Surrogate-model predictions

calcium fluoride (space group Fm-3m, cubic), migration of the Sn_Ca–V_Ca pair, fluorite-type, -2 charge state / surrogate HSE06 / migration barrier: 2.08 eV
lithium tantalate (space group R3c, rhombohedral), migration of the N_O–V_O pair, rhombohedral, -1 charge state / surrogate r2SCAN / migration barrier: 3.37 eV
In2O3 (space group Ia-3), Ga migration by the interstitial mechanism, bixbyite, charge +3 / estimated r2SCAN / migration barrier: 1.06 eV
zinc oxide (space group P63mc, hexagonal), migration of the Mn_Zn–V_Zn pair, wurtzite, -1 charge state / ML-estimated r2SCAN / migration barrier: 1.23 eV
Ge (space group Fd-3m), C migration by the interstitial mechanism, diamond-cubic, charge -2 / ML-HSE06 / migration barrier: 0.73 eV
tin dioxide (space group P42/mnm, tetragonal), interstitial tungsten (W_i) diffusion, rutile, +2 charge state / surrogate HSE06 / migration barrier: 1.44 eV
beryllium oxide (space group P63mc, hexagonal), interstitial arsenic (As_i) diffusion, wurtzite, +5 charge state / ML-r2SCAN / migration barrier: 3.39 eV
carbon (space group Fd-3m, cubic), migration of the Sc_C–V_C pair, diamond-cubic, -1 charge state / ML-HSE06 / migration barrier: 8.83 eV
titanium dioxide (space group I41/amd, tetragonal), interstitial antimony (Sb_i) diffusion, anatase, +3 charge state / ML-r2SCAN / migration barrier: 1.55 eV
Al2O3 (space group C2/m), Mo migration by the interstitial mechanism, θ-phase, charge +6 / surrogate HSE06 / migration barrier: 2.66 eV
silicon carbide (space group F-43m, cubic), migration of the Nb_C–V_C pair, 3C, -1 charge state / estimated r2SCAN / migration barrier: 5.26 eV
AlAs (space group F-43m), Co migration by the interstitial mechanism, zinc-blende, charge +1 / ML-estimated r2SCAN / migration barrier: 0.58 eV
molybdenum disulfide (space group P63/mmc, hexagonal), interstitial copper (Cu_i) diffusion, bulk 2H, neutral / surrogate r2SCAN / migration barrier: 0.6 eV
InGaAs2 (space group P-4m2, tetragonal), interstitial hafnium (Hf_i) diffusion, ordered zinc-blende, +2 charge state / surrogate HSE06 / migration barrier: 1.24 eV
ZrO2 (space group P42/nmc), Mo migration by the interstitial mechanism, tetragonal, charge 0 / estimated r2SCAN / migration barrier: 1.81 eV
Cu2O (space group Pn-3m), Ta migration by the interstitial mechanism, cuprite, charge +2 / surrogate r2SCAN / migration barrier: 0.68 eV